Estimates from a network trained on simulations for real and hypothetical materials (not first-principles results).

[ML-r2SCAN+rVV10] monoclinic C6H3N5 (P21/c): effective hole mass = 7.6 m₀
[ML-HSE06] Si18S35 (P1): optical permittivity ε_opt = 4.55
[ML-r2SCAN] tetragonal Ba3BO5 (I4/mcm), (001) slab: E_surf = 0.65 J m-2
[ML-r2SCAN with HSE06 band edges] rhombohedral barium metatitanate (R3m), point defect N_{O} (remark: further charges may be stable): (0/-1) CTL above the VBM = 1.74 eV
[ML-r2SCAN on a learned potential's paths] orthorhombic barium metastannate (Imma), oxygen vacancy (V_{O}) diffusion, ion charge: -2, path: the easiest: Em = 0.72 eV
[ML-r2SCAN] monoclinic Sr9Cu2Zn4O14 (C2/m), Cu and Zn on each other's sites, charge: 0: total energy change on exchanging the positions of two nearby atoms = 1.41 eV
[ML-r2SCAN+rVV10] BL LiClO2 (remark: this method failed a lab check): energy per unit area required to separate the layers = 0.285 J m-2
[ML-r2SCAN+rVV10 with HSE06 band edges] Cmcm MgTi2O5(110) on P63/mmc WS2(0001): band offset VBM(MgTi2O5) − VBM(WS2) = -2.29 eV
[ML-r2SCAN+rVV10] Li3Ag3Ru2Cl12 (R-3): formation energy from the elements = -1.12 eV/atom
[ML-HSE06+SOC] In0.0625Ga0.9375As0.125Sb0.875/AlAs0.5625Sb0.4375 heterojunction, strained to In0.25Al0.75As (001) (remark: this method failed a lab check): band offset CBM(AlAs0.5625Sb0.4375) − CBM(In0.0625Ga0.9375As0.125Sb0.875) = -0.03 eV
[ML-r2SCAN] rhombohedral LuAlInBiO6 (R-3c), (0001) slab, from the bulk band edges: ionization potential (IP) = 5.11 eV
[ML-r2SCAN] amorphous TaAlON (24 at.% Ta, 9.3 at.% Al, 52 at.% O and 14.7 at.% N) (remark: a learned potential made the glass): estimated bandgap energy with band tails included = 2.74 eV